MgS4Sc2 in Pnma
functional: ML-r2SCANh
energy of formation: -2.07 eV per atom

Ni3O5Si in P-1
functional: ML-r2SCAN+U
bulk modulus: 177 GPa

La10Lu2Cu7NiO26 in Cmmm
functional: ML-r2SCAN+U
hole mass: 1.33 m_e

amorphous SiO2/HfO2 with a mixed-oxide dipole layer (50% Ca, 50% Th)
functional: ML-r²SCAN
remark: a learned potential made the glass; this method failed a lab check; the HfO2 is largely crystalline
threshold shift: -0.644 V

GeRhV2 in P2_1/m
functional: ML-r²SCAN
shear modulus: 74 GPa

InN (10-10) on top of ZrSiO4 (100)
functional: ML-r2SCAN+rVV10
remark: this method failed a lab check
work of separation: 1.09 J/m²

Ag3Y2Zn in P-3m1
functional: ML-GGA-PBEsol
resistivity at 300 K: 51 μΩ cm

Mo in Im-3m, dilute Pd solute
functional: ML-r²SCAN
heat of solution from its element: 0.95 eV

KLiS in P63/mmc, (10-10) surface, from the bulk band edges
functional: ML-r²SCAN
ionization potential: 3.37 eV

interface of In0.1875Ga0.8125As0.5625P0.4375 with CdMgS (12.5% Cd) on a (110) Ge substrate
functional: ML-HSE06 with spin–orbit coupling
remark: this method failed a lab check
electron barrier from the first layer into the second: 0.32 eV

CaSc2Se4 in Pnma
functional: ML-r²SCAN
electronic permittivity: 7.61

PtSe16W7 in P1, temperature: 300
functional: ML-r2SCAN+rVV10
mean lattice thermal conductivity with one isotope of each element at 300 K by the Boltzmann equation in r2SCAN: 18.7 W/(m K)

interface of β-Ga2O3 with β-AlIn0.25Ga0.75O3 on a (010) β-Al0.25Ga1.75O3 substrate
functional: an ML model of a dielectric-dependent hybrid with spin–orbit coupling
remark: this method failed a lab check
hole barrier from the first layer into the second: 0.07 eV

CuIr2Sc4Zn in R-3m
functional: ML-r²SCAN
shear modulus: 48.0 GPa

Sc2H4S in R-3m, (0001) surface
functional: ML-r²SCAN
work function: 4.89 eV

SrCrGa3 in Pm-3m
functional: ML-r²SCAN
plasma frequency: 2.73 eV

Sb2Sn2Te5 in P-3m1
functional: ML-r2SCAN+rVV10
hole mass: 0.153 m_e

CoAl (110)–Sr2TiO4 (001) interface
functional: ML-r2SCAN+rVV10 with HSE06 band edges
electron barrier: 0.69 eV

AlBa2NbO6 in P2_1/c
functional: ML-r²SCAN
static permittivity: 29.5

Cs2F12TlV3 in P-1, (1-10) face, from the bulk band edges
functional: ML-r2SCAN+U
ionization potential: 4.77 eV

Ni3P in Pnma, (011) face
functional: ML-r²SCAN
surface energy: 1.83 J/m²

Tl2GeTe3 in P63/mmc, (11-20) surface
functional: ML-r²SCAN
surface energy: 0.16 J/m²

MnMgO3 in P63cm, (10-10) surface
functional: ML-r2SCAN+U
surface energy: 1.34 J/m²

As2Hg2InLaO2 in P4mm
functional: ML-r²SCAN
predicted band gap: 0.00 eV